Learned estimates of DFT results (not simulated directly)

Task: estimate the ML-HSE06 result for C_O in BaSi4O9 [P321] (remark: further charges may be stable).
Answer: (+/0) CTL above the VBM 2.89 eV

Q: What does ML-HSE06 give for Te_Sb in BaSbO2Cl [Cmcm] (remark: further charges may be stable)?
A: The (0/−) CTL above the VBM is 2.82 eV.

Q: What does ML-r2SCAN give for a CaGe contact on GaSb(100)?
A: The interface energy is -0.19 J/m².

Q: What does ML-r2SCAN+rVV10 give for monoclinic ZrS3(001) covered by tetragonal MgF2(110) (remark: this method failed a lab check)?
A: The ideal work of separation is 0.24 J/m².

Q: What does ML-r2SCAN give for a (10-12)-oriented Ca2Y surface [P63/mmc]?
A: The work function Φ is 2.89 eV.

Task: estimate the ML-r2SCAN and r2SCAN+rVV10 result for CrAg2BaS4 [I-42m].
Answer: total (electronic + ionic) dielectric constant 15.3

Task: estimate the ML-r2SCAN+rVV10 with HSE06 band edges result for tetragonal LaCuOSe(102) with a TaN(10-10) [P-6m2] overlayer (remark: this method failed a lab check).
Answer: Schottky barrier height for electrons 2.20 eV

Task: estimate the ML-r2SCAN with HSE06 band edges result for a FeSn contact on InGaP2(001) (remark: this method failed a lab check).
Answer: Schottky barrier height for electrons 0.80 eV